At the ML-r²SCAN level, CaP2N4 [Cmcm] shows an electronic permittivity by r2SCAN of 4.30.
According to ML-r2SCAN+rVV10, Fm-3m LaSb(100) on Fdd2 Ba3P4(100) (remark: this method failed a lab check) has a work of separation of 0.80 J/m².
At the ML-r²SCAN level, the (10-1) surface of Ni2Zn13 [P-1] shows a work function of 4.30 eV.
At the ML-r²SCAN level, Ba3LaNbCoO9 [P-1] (remark: without LO-TO splitting) shows a top optical phonon of 782 cm-1.
According to ML-HSE, a (100) slab of silicon(IV) sulfide (SiS2) [I-42d] (from the bulk band edges) has an ionization energy of 8.16 eV.
According to ML-r²SCAN, the W host with Sb solute at T = 600 K has a free energy of segregation to grain boundaries of -1.84 eV.
At the ML-r²SCAN level, Mg4Pd3In8 [P-4m2] shows a bulk modulus of 65 GPa.
At the ML-r²SCAN level, the interface between ScAg4 and Si (110) shows an interface energy of 0.56 J/m².
According to ML-r²SCAN, CaCr3Si4Ni6B4 [I4_1/a] has an energy of formation of -0.41 eV/atom.
At the ML-r²SCAN level, Ba6Ca2Re3Ag3N16 [Fm-3m] shows a hole mass of 2.93 m_e.
At the ML-r²SCAN level, YOsSi3 [I4mm] shows a bulk modulus of 138 GPa.
According to ML-r2SCAN+rVV10, Ba13CrBi5Te10 [P1] has a mean electron mass of 5.2 m_e.